Calculated results with some random noise added

Task: estimate the approximate HSE06 result for a nearest-neighbor pair of a V_Si vacancy and phosphorus at a silicon site in α-quartz SiO2 in P3221 (remark: P_Si–v_Si(-1) has rearranged away from the named sites; the host may rearrange around P_Si–v_Si(-1); P_Si–v_Si(-3) may not be converged).
Answer: transition level above valence band (-1/-3) 4.2 eV

Task: estimate the approximate HSE06 result for C-site Cl neighboring Si-site vanadium in 4H-SiC in P63mc.
Answer: (+/0) level relative to the valence band maximum 2.72 eV

Task: estimate the approximate HSE06 result for a complex of titanium in place of one aluminum atom and substitutional yttrium on the aluminum sublattice in alpha-Al2O3 in R-3c.
Answer: transition level above valence band (+2/+1) -0.04 eV

Task: estimate the approximate HSE06 result for substitutional barium on the hafnium sublattice next to a tin atom occupying a hafnium site in m-HfO2 (remark: the host may rearrange around Ba_Hf–Sn_Hf(+1); a lower state of Ba_Hf–Sn_Hf(+1) may be missing; the host may rearrange around Ba_Hf–Sn_Hf(0)).
Answer: transition level for +1/0 relative to the VBM -0.06 eV

Q: What does approximate HSE06 give for a complex of substitutional F on the O sublattice and a F_i interstitial in monoclinic ZrO2 in P21/c (remark: F_O–F_i(+2) can rearrange into a lower defect; F_O–F_i can rearrange into a lower defect)?
A: The +2/+1 thermodynamic level (from VBM) is 0.4 eV.

Task: estimate the approximate HSE06 result for substitutional N on the Si site directly beside Ge on the Si sublattice in silicon.
Answer: +1/0 level relative to the VBM -0.32 eV